This document contains no calculations or measurements, only machine-learned estimates of what each named method would give. Some random noise has been added.

The ML-HSE06 prediction for the neutral-pair binding energy of the Si-on-N substitution and Ta occupying one Al site on neighbouring sites in wurtzite AlN is 4.2 eV.
We report the ML-HSE06 pairwise binding energy for one Mn atom in an interstitial position and the Bi-on-O substitution on neighbouring sites in HfO2 (Pca21) (remark: all defects neutral) as 2.7 eV.
ML-HSE06 puts the binding energy (drop in energy from two distant neutral defects to one neutral pair) for Hf on the B sublattice directly beside the F_As substitutional defect in BAs at 3.4 eV.
The ML-HSE06 data give the pair binding energy (energy of the isolated neutral defects minus that of the neutral pair) for a single Cu interstitial immediately neighbouring the As-on-Cu substitution in Cu2O as 1.3 eV.
Using ML-HSE06, we find that the pairwise binding energy for a defect pair in MgO with one Ag atom in an interstitial position next to one Zn atom in an interstitial position (remark: all defects neutral) is about 2.1 eV.
For the 1NN complex of the C vacancy with a single Re atom replacing Si in 4H-SiC, the pair stabilization energy (energy saved by combining two neutral defects into a neutral complex) at the ML-HSE06 level of theory is 3.4 eV.
The ML-HSE06 number for the pair stabilization energy (energy saved by combining two neutral defects into a neutral complex) of the first-neighbour pair formed by an extra Mo atom on the monolayer and Mg occupying one W site in monolayer WSe2 is 2.3 eV.
